# Predictions of a model fitted to DFT for real and hypothetical materials (not first-principles results)

crystal	space group	method	formation energy per atom [eV/atom]
V₃GaB₈	Cmme, orthorhombic	ML-DFT (r2SCAN)	-0.47
Al₆SbTe₇RuRhS₅	Cm, monoclinic	ML-r2SCAN+rVV10	-0.65
Co₄RuLi₄	I4/mmm, tetragonal	ML-DFT (r2SCAN)	0.13
TiInZrAu	I-4m2, tetragonal	ML-DFT (r2SCAN)	-0.40
Nb2Mn2Fe2Sn5	Ibam	ML-DFT (r2SCAN)	-0.02
Ba₂Y₃Ge₄	P2₁/c, monoclinic	ML-DFT (r2SCAN)	-0.86
Sc₃Pd₂Ga₇	Cmmm, orthorhombic	ML-DFT (r2SCAN)	-0.64
La2FePdGe4	F-43m	ML-DFT (r2SCAN)	-0.61
CsCr10Fe11O41	R3	ML-r2SCAN+U	-1.74
Mg₃Tl₄Te₉	P-62m, hexagonal	ML-r2SCAN+rVV10	-0.45
K₄BaSrCaGe₂N₆	P1, triclinic	ML-DFT (r2SCAN)	-0.51
Y6RhRu	I4/mmm	ML-DFT (r2SCAN)	-0.33
Te₅In₂	Ibam, orthorhombic	ML-DFT (r2SCAN)	-0.28
Ti₆MoSb₂	P-62m, hexagonal	ML-DFT (r2SCAN)	-0.36
CaDy₂Te₄	P2/m, monoclinic	ML-HSE06+D3	-1.71
BaIr2O5	C2/c	ML-DFT (r2SCAN)	-1.43
NaAg8Rh9S18	C2/c	ML-DFT (r2SCAN)	-0.49
TlSrSn2O6	Fm-3m	ML-r2SCAN+rVV10	-1.93
KTaOI₄	I-4, tetragonal	ML-r2SCAN+rVV10	-1.36
CrSn(PO₄)₂	P2₁/m, monoclinic	ML-r2SCAN+U	-2.25
Na₇Li₃Cr₆Br₂O₂₅	Pmn2₁, orthorhombic	ML-r2SCAN+rVV10	-1.79
BaLa₅Ca₆	Immm, orthorhombic	ML-DFT (r2SCAN)	0.05
ordered Ba₀.₅Ca₀.₅TlCF	Pm, monoclinic	ML-DFT (r2SCAN)	-1.51
Nb₁₂NiGe₃	Pmmm, orthorhombic	ML-DFT (r2SCAN)	-0.29